Estimated by a model fitted to DFT

With ML-predicted r²SCAN+rVV10, we obtain for a tetragonal TiAl3 (112)/body-centered cubic K (110) junction an interface separation energy of 0.84 J/m^2. Calculations on a tetragonal NbPd3 (101)/tetragonal Ta2Se (001) junction with ML-predicted r²SCAN+rVV10 yield an interface separation energy of 1.87 J/m^2. With ML-predicted r²SCAN+rVV10, we obtain for a hexagonal NiAs (10-10)/monoclinic Ta6S (001) junction an interface separation energy of 4.04 J/m^2. Calculations on a rhombohedral AgScO2 (0001)/wurtzite-derived Zn2PN3 (100) junction with ML-predicted r²SCAN+rVV10 yield an interface separation energy of 1.65 J/m^2. With ML-predicted r²SCAN+rVV10, we obtain for a cubic LaP (100)/cubic C (110) junction an interface separation energy of 1.86 J/m^2. With ML-predicted r²SCAN+rVV10, we obtain for Au (001) bonded to CaCO3 (10−14) (remark: this method failed a lab check: a work of adhesion's change between two substrates) a work of interfacial separation per unit area of 0.57 J/m^2. With ML-predicted r²SCAN+rVV10, we obtain for Fm-3m LaSb(100) on Fm-3m KCl(100) (remark: this method failed a lab check: work of separation) an interface separation energy of 0.56 J/m^2. With ML-predicted r²SCAN+rVV10, we obtain for an orthorhombic Pd2B (101)/orthorhombic Ag2SO4 (001) junction (remark: this method failed a lab check: work of separation) an interface separation energy of 1.19 J/m^2.